Surrogate-model predictions

- P6̄m2 ZrTe(101̄1)/P6₃/mmc Li₃P(0001): surrogate r2SCAN+rVV10 (remark: this method failed a lab check: work of separation) work of separation 1 J/m²
- Pm3̄m FeRh(110)/Fd3̄m LiGa(110): surrogate r2SCAN+rVV10 work of separation 2.85 J/m²
- R3̄m Bi₂Se₃(0001)/R3̄m Sb₂Te₃(0001): surrogate r2SCAN+rVV10 work of separation 0.32 J/m²
- Fm3̄m HgF₂(111)/P6₃mc CdSe(112̄0): surrogate r2SCAN+rVV10 work of separation 0.84 J/m²
- P6₃/mmc K₃Sb(101̄0)/P3̄m1 Ac₂O₃(0001): surrogate r2SCAN+rVV10 work of separation 0.35 J/m²
- P6₃/mmc GaSe(0001)/Immm CsO(010): surrogate r2SCAN+rVV10 work of separation 0.31 J/m²
- P6/mmm TaB₂(101̄1)/Pm3̄m TiRe(110): surrogate r2SCAN+rVV10 work of separation 5.06 J/m²
- Fm3̄m TiN(100)/Pm3̄m TmTl(110): surrogate r2SCAN+rVV10 work of separation 1.64 J/m²
- Pm-3m TiRu(110) on Pnma BaCu2Se2(001): surrogate r2SCAN+rVV10 (remark: this method failed a lab check: work of separation) work of separation 2.8 J/m²
- I4/mcm Zr₂Ni(110)/P6₃mc BeO(101̄0): surrogate r2SCAN+rVV10 (remark: this method failed a lab check: work of separation) work of separation 2.15 J/m²
- Fd3̄m YRh₂(100)/Pm3̄m LaCd(100): surrogate r2SCAN+rVV10 work of separation 3.53 J/m²
- Pm3̄n V₃Ge(100)/Pm3̄m SrHg(110): surrogate r2SCAN+rVV10 work of separation 1.86 J/m²
- Fm-3m TaN(100) on P4/mmm NbIr(101): surrogate r2SCAN+rVV10 work of separation 3.43 J/m²
- Pbam Pb₃O₄(100)/I23 Bi₁₂GeO₂₀(100): surrogate r2SCAN+rVV10 work of separation 0.87 J/m²
- Pnma Pt₃Ge₂(100)/Fd3̄m TiW(111) [bcc (111)]: surrogate r2SCAN+rVV10 work of separation 5.36 J/m²
- Cmcm NiB(010)/Pm3̄m ThRh₃(100): surrogate r2SCAN+rVV10 work of separation 5.16 J/m²
- I4/mmm MoSi₂(001)/Fd3̄m Ge(110): surrogate r2SCAN+rVV10 (remark: this method failed a lab check: work of separation) work of separation 1.94 J/m²
- P6₃/mcm Ti₅Si₃(101̄1)/Pnma CoB(210): surrogate r2SCAN+rVV10 work of separation 4.11 J/m²
- interface between CuZn(110) and Al₂SiO₅(001) (andalusite type): surrogate r2SCAN+rVV10 (remark: this method failed a lab check: a work of adhesion's change between two substrates) work of separation 0.76 J/m²
- Pm3̄m TbHg(100)/Immm Li₂PdO₂(001): surrogate r2SCAN+rVV10 (remark: this method failed a lab check: work of separation) work of separation 2.56 J/m²
- interface between Na(110) and BaWO₄(001) (scheelite type): surrogate r2SCAN+rVV10 (remark: this method failed a lab check: a work of adhesion's change between two substrates) work of separation 0.47 J/m²
- Pm3̄m ScRh₃(111)/Cmcm Pd₃Te₂(010): surrogate r2SCAN+rVV10 work of separation 2.73 J/m²
- P6₃/mmc Dy(101̄0)/Pm3̄n W(100): surrogate r2SCAN+rVV10 work of separation 3.88 J/m²
- C2/c Cu₆Sn₅(001)/P4₂/nmc ZrO₂(001): surrogate r2SCAN+rVV10 (remark: this method failed a lab check: work of separation) work of separation 0.79 J/m²
- P3₂21 SiO₂(101̄0)/C2/c Nb₂O₅(100): surrogate r2SCAN+rVV10 work of separation 3.32 J/m²
- interface between La(001) and Ti-terminated Ti₃SiC₂(0001) (312 MAX type): surrogate r2SCAN+rVV10 (remark: this method has passed no lab check, and failed one on pairs that react) work of separation 2.43 J/m²
- P6₃/mmc GaS(0001)/Cmc2₁ Ag₂GeS₃(100): surrogate r2SCAN+rVV10 work of separation 0.25 J/m²
- Pm-3m SrMg(110) on Fm-3m TiN(100): surrogate r2SCAN+rVV10 work of separation 1.24 J/m²
- P4₂/mnm TaO₂(110)/Fd3̄m YPt₂(111): surrogate r2SCAN+rVV10 work of separation 2.61 J/m²
- interface between K(110) and Ni₂Si(101) (Co2Si type): surrogate r2SCAN+rVV10 (remark: this method has passed no lab check, and failed one on pairs that react) work of separation 1.27 J/m²
- P6₃/mmc Mo₂GaC(0001)/Pm3̄n Nb₃Ge(110): surrogate r2SCAN+rVV10 work of separation 4.79 J/m²
- interface between Ga(010) and C(001) (diamond structure): surrogate r2SCAN+rVV10 (remark: this method failed its lab check) work of separation 2.34 J/m²